Note: every value here is a machine-learned estimate of the named method's result; none was calculated or measured. Some random noise has been added.

What does estimated HSE give for the pair binding energy of a single Ru adatom next to a vacancy on the W sublattice in ML WSe2 (remark: all defects neutral)? about 5.1 eV.
The estimated r²SCAN data give the interface segregation energy (referenced to the dopant inside the semiconductor, negative if the best interface site attracts it) for the Na_i defect at the interface between HfNi2Si2 (relaxed from COD 1539240) and Si(111) (remark: an idealized interface) as -1.9 eV.
The short answer is that the estimated r2SCAN+rVV10 relaxed work of separation for the Zn(0001)/W2C(101) stack with S at a dose of 3.5e14 cm^-2 between the layers (remark: this method has passed no lab check, and failed one on pairs that react) is 1.3 J m-2.
In estimated r2SCAN+rVV10, the impurity-modified work of separation associated with Cu3Au(111) in contact with Co-ended CoSi(111) across an interface containing 7.0 atoms/nm² of H (remark: this method has passed no lab check, and failed one on pairs that react) is about 2.07 J m-2.
In the estimated HSE description of the ($\mathrm{Pt_{Zn}}$ + $\mathrm{Te_{S}}$) complex in cubic ZnS, the pair binding energy (neutral defects, positive means attraction) is 0.6 eV.
Estimated HSE pairing energy (neutral defects, energy cost of separating the pair) for a zinc substitutional on calcium next to a fluorine self-interstitial in fluorite CaF2: 1.5 eV.
[estimated r²SCAN] The bulk-to-interface segregation energy for the B_i defect at the interface between AlO1.29N0.14 and Si(001) (remark: an idealized interface; a learned potential made the glass) is about 0.0 eV.
What does estimated r²SCAN give for the dopant segregation energy (positive if the dopant prefers the semiconductor interior to every interface site) of Sb occupying one Ge site at the Ge(110) face beneath a layer of W (bcc) (remark: an idealized interface)? about -1.06 eV.
Density functional theory with estimated r²SCAN puts the work of separation (relaxed, with the impurity staying on whichever surface gives the lower energy) for an interface holding B at 11.4 atoms per nm² between Au(001) and VB(111) (remark: not checked against measurements) at about 2.33 J m-2.
